Machine-learning estimates, not calculations

baddeleyite (ZrO2), substitutional Lu on the Zr site and the Al_Zr substitutional defect side by side | ML-HSE06 | binding energy for all-neutral constituents: 1.43 eV
crystalline InGaZnO4, with Ga and Zn ordered in rows, substitutional Si on the In site adjacent to one Be atom in place of a host Ga atom | ML-estimated HSE06 | pair binding energy (Be_Ga(0) + Si_In(+1) → Be_Ga–Si_In(+1)): 0.25 eV
α-Al2O3, Li on Al's site next to a vacancy of O | ML-estimated HSE06 | E_B (neutral): 7.49 eV
zinc-blende GaAs, gallium vacancy beside titanium replacing a gallium atom | ML-estimated HSE06 | binding energy of the neutral pair: 0.95 eV
β-Ga2O3, Sn on Ga's site next to interstitial Cr | ML-predicted HSE06 | binding energy (positive if they attract) (Sn_Ga(+1) + Cr_i(+2) → Sn_Ga–Cr_i(+3)): -0.86 eV
diamond-cubic Ge, interstitial Be atom and the B_Ge substitutional defect side by side | surrogate HSE06 | binding energy (positive if they attract) (B_Ge(-1) + Be_i(0) → B_Ge–Be_i(-1)): 0.42 eV
hafnium oxide [Pca2₁], defect pair of a vanadium interstitial and Zr incorporated on the Hf sublattice | surrogate HSE06 | pairing energy for Zr_Hf⁰ + vanadiumᵢ²⁺ -> (Zr_Hf–vanadiumᵢ)²⁺ (positive = bound): 0.04 eV
2H-MoS2 [P63/mmc], Y on the Mo sublattice paired with one Cl atom in an interstitial position at nearest-neighbour distance | ML-HSE06 | neutral binding energy: 1.88 eV
wurtzite GaN, nearest-neighbor pair of a Cr_i interstitial and magnesium replacing a gallium atom | surrogate HSE06 | binding energy (positive if they attract) (Mg_Ga(-1) + Cr_i(+1) → Mg_Ga–Cr_i(0)): 0.9 eV
4H-SiC [P63mc], complex of a Be atom at an interstitial site and a Cr_i interstitial | surrogate HSE06 | binding energy of the +4 complex: -1.32 eV
zinc-blende GaP, C on P's site next to interstitial P | surrogate HSE06 | charge-conserving binding energy for C_P(-1) + P_i(0) → C_P–P_i(-1): 0.64 eV
diamond cubic Si [Fd-3m], Te in place of one Si atom next to a Co interstitial | estimated HSE06 | binding energy at E_F = the conduction band's bottom: 0.45 eV
wurtzite AlN [P63mc], first-neighbour pair formed by substitutional Sn on the Al site and a single Ga atom replacing N | surrogate HSE06 | binding energy (positive if they attract) (between neutral defects): 2.64 eV
alpha-quartz SiO2 [P3221], complex of the C-on-Si substitution and C at an interstitial site at nearest-neighbour separation | surrogate HSE06 | binding energy with pair and constituents neutral: 2.35 eV
ZrSiO4 [I41/amd], Sn on Zr's site next to Ta on Si's site | ML-estimated HSE06 | binding energy of the complex formed via Sn_Zr(-2) + Ta_Si(0) → Sn_Zr–Ta_Si(-2): 0.86 eV
2H-WSe2, first-neighbour pair formed by one Nb atom in place of a host W atom and one Al atom in place of a host W atom | surrogate HSE06 | charge-neutral pair binding energy: 0.26 eV
HfZrO4 [Pc], P on O's site next to Sc on Zr's site, an ordered alloy | ML-HSE06 | binding energy of the pair in charge state +6: 1.89 eV
tetragonal SrTiO3 [I4/mcm], substitutional Al on the Ti site as a nearest neighbour of the N-on-O substitution | ML-HSE06 | complex binding energy, Al_Ti(-1) + N_O(-1) → Al_Ti–N_O(-2): -0.24 eV
cassiterite (SnO2), Lu on the Sn sublattice immediately neighbouring a single Ta atom replacing Sn | ML-HSE06 | equilibrium binding energy at the conduction band's bottom: 0.72 eV
bixbyite In2O3, Al_In substitution next to S replacing an O atom | ML-estimated HSE06 | binding energy when E_F lies at mid-gap: 0.76 eV
wurtzite ZnO, 1NN complex of the Ni_i defect with Ga at a site normally held by O | surrogate HSE06 | neutral-state association energy: 2.45 eV
β-Si3N4, first-neighbour pair formed by As substituting for N and the B_Si substitutional defect | ML-estimated HSE06 | charge-conserving binding energy for As_N(+1) + B_Si(-1) → As_N–B_Si(0): 2.01 eV
sinoite (Si2N2O), Al substituting for Si as a nearest neighbour of substitutional Na on the Si site | ML-HSE06 | binding energy associated with Al_Si(-1) + Na_Si(0) → Al_Si–Na_Si(-1): 0.57 eV